Estimates only: a machine-learned model predicted what each named method would give, and no value below is a calculation or measurement. Some random noise has been added.

When an interstitial Zn atom as a nearest neighbour of Ru on the Ge sublattice in germanium (remark: all defects neutral) is treated with surrogate HSE06, the pair binding energy is 1.8 eV.
In the case of B-ended TaB2(0001) (aluminium diboride structure) coated with Pb(111), with H impurities at 8.1e14 cm⁻² at the boundary (remark: this method has passed no lab check, and failed one on pairs that react), the interfacial work of separation from surrogate r2SCAN+rVV10 is 0.7 J/m2.
For the Zn_i defect at the buried interface of amorphous Al2Ti2O7-covered Si(001) (remark: an idealized interface; a learned potential made the glass), surrogate r2SCAN gives the dopant segregation energy (positive if the dopant prefers the semiconductor interior to every interface site) as about -1.10 eV.
Going by surrogate HSE06, the binding energy (separated minus paired, all defects neutral) for interstitial Zn with the H_i defect as its nearest neighbour in zinc-blende GaP should be 1.1 eV.
The surrogate HSE06 number for the pair dissociation energy (energy needed to split the neutral pair into isolated neutral defects) of a complex of the V_Al defect and the C-on-O substitution at nearest-neighbour separation in rhombohedral LaAlO3 is 3.1 eV.
Estimated relaxed film-substrate work of separation for In(101) on Al-ended aluminium diboride-type AlB2(0001) with 3/4 ML of S trapped beneath the film (remark: not checked against measurements) (surrogate r2SCAN): 0.37 J/m².
Method: surrogate HSE06; property: pair dissociation energy (energy needed to split the neutral pair into isolated neutral defects); structure: the Pd adatom and an extra Al atom on the monolayer side by side in monolayer WSe2; value: 2.5 eV.
We report the surrogate r2SCAN+rVV10 work of separation after relaxation for In(101)/YAlO3(100) (orthorhombic perovskite structure) with 12.3 atoms/nm² of F between film and substrate (remark: this method failed a lab check: a work of adhesion's change between two substrates) as about 1.8 J/m².
This section concerns the Mn_Sn substitutional defect immediately neighbouring Cl at an interstitial site in SnO, whose neutral-pair binding energy in surrogate HSE06 is 1.7 eV.
Density functional theory with surrogate HSE06 puts the interstitial detachment energy (cost of moving the added interstitial far from the cluster, all species neutral) for the defect in germanium made by adding one Mo atom in an interstitial position to a vacancy with one C on neighbouring lattice sites at 4.20 eV.
With exchange and correlation described by surrogate HSE06, the total binding energy (fully separated minus clustered, neutral charge states throughout) for the vacancy-centred Sb2SiV cluster in germanium is 3.1 eV.
We report the surrogate HSE06 total binding energy (neutral cluster relative to all its separate neutral parts, positive if bound) for a single C3BV defect in Si as 2.1 eV.
System: a vacancy left by a missing O atom and an extra H atom between lattice sites side by side in TiO2 (I41/amd); functional: surrogate HSE06; defect binding energy (pair and separate parts all uncharged, positive means bound): 1.4 eV.
Within the surrogate HSE06 approximation, the defect-defect binding energy for the nearest-neighbour pair of Ag occupying one N site and the Mo_Si substitutional defect in orthorhombic Si2N2O (remark: all defects neutral) takes the value 2.2 eV.
Method: surrogate HSE06; property: neutral-pair binding energy; structure: the 1NN complex of Re occupying one Hf site with a vacancy left by a missing Hf atom in monoclinic HfO2; value: 2.5 eV.
In surrogate r2SCAN, the relaxed separation work associated with Sn(100)/MnP-type PtSi(111) with 1.1e15 Si atoms per square centimetre between film and substrate (remark: not checked against measurements) is about 0.7 J/m².
Note on Cl substituting for N and the Co_Ga substitutional defect on neighbouring sites in wurtzite GaN: pair binding energy (energy of the isolated neutral defects minus that of the neutral pair) with surrogate HSE06 is 1.8 eV.
At the surrogate r2SCAN level, the relaxed separation work for the Bi(0001)/W-ended tungsten carbide-type WC(0001) interface after the addition of 1.3e15 O atoms per square centimetre (remark: not checked against measurements) is 0.23 J/m2.
